Rough figures, taken from calculations and perturbed at random.

Using approximate HSE06, we find that the bulk-to-interface segregation energy ΔE_seg (Si0.5Ge0.5 bulk reference) for Be substituting for Ge or Si at the Si0.5Ge0.5/Si(001) heterointerface (1.69×10¹⁴ atoms/cm²) (remark: the alloy is an ordered stand-in) is about 0.11 eV.
We report the approximate r2SCAN dopant segregation energy (interface minus Ge bulk) for Mg in place of Ge or Si at the interface of Ge on Si(001) (1.69×10¹⁴ per cm²) as about 0.12 eV.
The bulk-to-interface segregation energy ΔE_seg (AlAs bulk reference) that approximate r2SCAN assigns to Sc in place of Al or Ga at the interface of AlAs on GaAs(001) (0.78×10¹⁴ per cm²) is 0.07 eV.
Approximate r2SCAN puts the bulk-to-interface segregation energy ΔE_seg (In0.5Ga0.5As bulk reference) for F as an interstitial at the interface of In0.5Al0.5As on In0.5Ga0.5As(001) (1.44×10¹⁴ per cm²) at about -0.64 eV.
Note that the approximate r2SCAN bulk-to-interface segregation energy ΔE_seg (GaN bulk reference) for the Cd-for-Al or Cd-for-Ga substitution at the heterointerface of Al0.25Ga0.75N on (0001)-oriented GaN (2.85×10¹⁴ atoms/cm²) is about -0.03 eV.
The approximate r2SCAN functional places the bulk-to-interface segregation energy ΔE_seg (AlAs bulk reference) for the AlAs/GaAs(001) heterojunction with an interfacial Sb_As defect (0.78×10¹⁴ atoms/cm²) at -0.36 eV.
For the Fe-for-Al or Fe-for-Ga substitution at the heterointerface of AlN on (0001)-oriented GaN (2.85×10¹⁴ atoms/cm²), approximate HSE06 gives the bulk-to-interface segregation energy ΔE_seg (AlN bulk reference) as 0.05 eV.
Q: What is the approximate r2SCAN dopant segregation energy (interface minus Ge bulk) for O as an interstitial at the interface of Ge on Si(001) (0.84×10¹⁴ per cm²) (remark: a nearly equal site gives another shift)? A: about -1.71 eV.
The entry for the Te-for-As or Te-for-P substitution at the heterointerface of In0.5Al0.5As on (001)-oriented InP (0.72×10¹⁴ atoms/cm²) records the approximate r2SCAN bulk-to-interface segregation energy ΔE_seg (InP bulk reference) as 0.05 eV.
With the approximate r2SCAN functional, the bulk-to-interface segregation energy ΔE_seg (GaN bulk reference) for the Al0.25Ga0.75N/GaN(0001) heterojunction with an interfacial As_N defect (2.85×10¹⁴ atoms/cm²) works out to about -0.01 eV.
Based on approximate r2SCAN, the bulk-to-interface segregation energy ΔE_seg (In0.5Al0.5As bulk reference) for the Zn-for-Al or Zn-for-In substitution at the heterointerface of In0.5Al0.5As on (001)-oriented InP (1.43×10¹⁴ atoms/cm²) is estimated at about -0.02 eV.
